Estimates, from a fitted model

Columns: ML-estimated formation enthalpy [eV/atom]; ML-estimated volume per atom [Å³]; ML-estimated highest optical phonon frequency [cm^-1]; ML-estimated Young's modulus [GPa]
SiAu2O5: -1.1, 12.84, 890, 110
Ba3Al2Pb3F24: -3.1, 14.21, 644, 55
ZnHN: -0.26, 11.40, 2537, 80
CdIn2WO7: -1.9, 12.34, 855, 160
Mg0.22Cd0.78O (space group Fm-3m): -1.7, 12.23, 398, 150
Ru0.7Ir0.3Se2: -0.53, 17.66, 288, 210
Sc2Au5Cl21 (space group P-1): -0.9, 26.9, 411, 16
Ca7Ru2Fe3Cu9O27: -1.8, 11.37, 684, 140